Approximate values: calculated results with some random noise added.

Within approximate r2SCAN+rVV10, the interface separation energy for cubic SiC2N4(100) on a rhombohedral TlErS2(0001) substrate comes to 0.49 J m⁻².
Property: valence band offset (ZnS0.5Te0.5 relative to AlAs0.0625P0.75Sb0.1875); system: ZnS0.5Te0.5/AlAs0.0625P0.75Sb0.1875 on Ge(110); approximate HSE06+SOC value: about -0.1 eV.
Note on the fluorite CaF2(111)/antifluorite Mg2Si(111) interface: valence band offset (CaF2 relative to Mg2Si) with approximate r2SCAN+rVV10 with HSE06 band edges is about -6.73 eV.
Based on approximate r2SCAN+rVV10 with HSE06 band edges, the conduction band offset (Mg(OH)2 relative to SnS2) for Mg(OH)2 on SnS2 (remark: unreliable, as it has next to no gap) is estimated at about 4.23 eV.
In approximate DFT-HSE06, the ε(0/-2) − Ev associated with an As dopant on a Si site paired with a N dopant on an O site in α-quartz silica (remark: the host may rearrange around As_Si–N_O(-2)) is about 6.41 eV.
The interface separation energy that approximate r2SCAN+rVV10 assigns to hexagonal Si3N4(11-20) on a tetragonal SnO2(100) substrate is 2.16 J m⁻².
Entry for the In0.625Al0.25Ga0.125P/GaAs heterojunction, coherently strained to (001)-oriented In0.0625Al0.9375As: approximate HSE06+SOC conduction band offset (GaAs relative to In0.625Al0.25Ga0.125P) = about -0.35 eV.
For hexagonal Nb5N6(10-10) on top of orthorhombic MgSiN2(010) (remark: this method failed a lab check: a barrier's change between two metals on one substrate), the p-type SBH at the approximate r2SCAN+rVV10 with HSE06 band edges level of theory is about 3.77 eV.
Density functional theory with approximate DFT-HSE06 puts the metastable Ec − ε(0/-1) for F on O's site next to O on N's site in Si2N2O (Cmc21) at about 0.40 eV.
The entry for Ar migration by the interstitial mechanism in YF3 (Pnma, orthorhombic, charge 0) (remark: In r2SCAN another form that isn't compact lies up to 0.2 eV below the one that the barrier counts from) records the approximate DFT-HSE06 migration energy barrier along the [0 1 0] direction as about 0.7 eV.
Next is F on O's site next to Ti on Hf's site in HfO2 (Pca21), where approximate DFT-HSE06 puts the binding energy of the complex for neutral defects (energy released on pairing) at about 3.14 eV.
At the approximate r2SCAN (VASP, relaxed) level, the n-SBH change for S for Ge in plane 4 (site 4, with 3 Ge and 1 Si as neighbours) at a contact of amorphous Ti0.50(Si,Ge)0.50 on Si0.5Ge0.5, sample 2 is -0.3 eV.
For reference, the approximate DFT-HSE06 ε(+3/+2) − Ev for Ge on La's site next to Ge on La's site in hexagonal La2O3 (P-3m1) (remark: the host may rearrange around Ge_La–Ge_La(+3)) is 0.6 eV.
Applied to the Si1−xGex (x = 0.53125)/Si1−xGex (x = 0.6875) heterojunction, coherently strained to (001)-oriented Ge0.90625Sn0.09375, approximate HSE06+SOC gives the valence band offset (Si0.46875Ge0.53125 relative to Si0.3125Ge0.6875) as 0.01 eV.
Note that the approximate r2SCAN (Ansatz, on VASP's structure) n-SBH change for B for Si in plane 4 (site 4, with 4 Si as neighbours) at a contact of amorphous Ti0.50Si0.50 on Si, sample 1 is about 0.48 eV.
Going by approximate DFT-HSE06, the binding energy of the complex for neutral defects (energy released on pairing) for a Nb dopant on a Sn site paired with the Sn vacancy in rutile tin dioxide (remark: the host may rearrange around Nb_Sn–v_Sn(0); Nb_Sn–v_Sn can rearrange into a lower defect; v_Sn(0) can rearrange into a lower defect; the host may rearrange around v_Sn(0); v_Sn can rearrange into a lower defect) should be about 3.34 eV.
